Task: estimate the ML-r2SCAN meta-GGA result for a-ZrO2 with a crystalline AuTc overlayer (remark: a learned potential made the glass).
Answer: work of adhesion Wad for rigid separation 1.5 J/m2

Q: What does ML-r2SCAN meta-GGA give for the (10-17) surface of Pd2Ru7Pt6O28 in R3?
A: The surface energy σ is 1.4 J/m2.

Q: What does ML-r2SCAN meta-GGA give for the (001) surface of Mo7SiS16 in Cm (from the bulk band edges)?
A: The ionisation energy is 5.6 eV.

Task: estimate the ML-r²SCAN with HSE06 band edges result for Mg_Li in Li4UO5 (lithium uranium oxide) in I4/m (in the growth that favours it most) (remark: further charges may be stable).
Answer: defect formation energy E^f for a mid-gap Fermi level -0.5 eV

Task: estimate the ML-HSE06 hybrid DFT result for Ca5NiO6 (calcium nickel oxide) in C2/m.
Answer: high-frequency dielectric constant 3.6

Task: estimate the ML-r2SCAN meta-GGA result for LaCuAuGe2 in I-4m2.
Answer: predicted bandgap 0.0 eV

Q: What does ML-r2SCAN meta-GGA give for the (30-34) surface of P2Os3 in P63/mcm?
A: The surface energy σ is 1.6 J/m2.

Q: What does ML-r²SCAN+rVV10 give for AgP3S6 in P2/c?
A: The E_f is -0.2 eV/atom.

Task: estimate the ML-r2SCAN meta-GGA result for ZrMo3B2 (zirconium molybdenum boride) in P6/mmm.
Answer: incompressibility 250 GPa

Task: estimate the ML-r²SCAN+rVV10 result for P42/mnm MoO2(101) on Amm2 La4O4Se3(110) (remark: this method failed a lab check).
Answer: interface separation energy 1.4 J/m2

Task: estimate the ML-r2SCAN meta-GGA result for a-CaO-TiO2-SiO2 (molar ratio 42:37:21) (remark: a learned potential made the glass).
Answer: ε(0) 14

Q: What does ML-r²SCAN and r²SCAN+rVV10 give for Cs5Nb2S4Br9 in Immm?
A: The high-frequency dielectric constant is 3.5.

Task: estimate the ML-r²SCAN with hybrid band edges result for amorphous Lu0.6Hf0.4O1.7 on Ge (remark: a learned potential made the glass; this method failed a lab check).
Answer: Ec(Lu0.6Hf0.4O1.7) - Ec(Ge) 2.8 eV

Q: What does ML-HSE06 hybrid DFT give for the (201) surface of strontium hexafluorozirconate in Cmme (from the bulk band edges)?
A: The ionisation energy is 10.6 eV.

Q: What does ML-r2SCAN meta-GGA give for a-HfO2 with a SiZn overlayer (remark: a learned potential made the glass)?
A: The work of adhesion Wad for rigid separation is 1.5 J/m2.

Task: estimate the ML-r²SCAN+rVV10 with HSE06 band edges result for ML WS2 supported on IrO2(110) (remark: this method failed a lab check).
Answer: n-type Schottky barrier height 1.6 eV

Task: estimate the ML-r²SCAN+U result for MnAl2GaO6 (manganese aluminum gallium oxide) in P21/m.
Answer: predicted bandgap 1.4 eV

Task: estimate the ML-r2SCAN meta-GGA result for Mg6Nb2V4Ir2Pd in R-3.
Answer: orientation-averaged linear expansion coefficient α(300 K) 10 ×10⁻⁶ K⁻¹

Q: What does an ML model of the study of a defect (r²SCAN, against HSE06's band edges) give for O_i in MgHgSn2As4 (magnesium mercury tin arsenide) in I-4 (remark: further charges may be stable)?
A: The ΔHf of the defect at EF = E_VBM + Eg/2 in its most favorable growth limit is 2.8 eV.

Q: What does ML-r2SCAN meta-GGA give for the La-Zn-In compound LaZnIn4 in P21/m?
A: The incompressibility is 55 GPa.

Task: estimate the ML-r²SCAN+rVV10 result for ZrSe3(001)/ZnF2(100) (remark: this method failed a lab check).
Answer: interface separation energy 0.2 J/m2

Task: estimate the ML-r²SCAN+rVV10 result for amorphous Hf65Co35 oxynitride with 41% N (remark: a learned potential made the glass).
Answer: modulus of elasticity 148 GPa

Q: What does ML-r2SCAN meta-GGA give for Cu2HgSiSe4 in I-42m?
A: The high-frequency dielectric constant ε∞ (r2SCAN) is 11.

Q: What does ML-r²SCAN+rVV10 give for RbErHgCl6 (rubidium erbium mercury chloride) in P312?
A: The E_f is -2.0 eV/atom.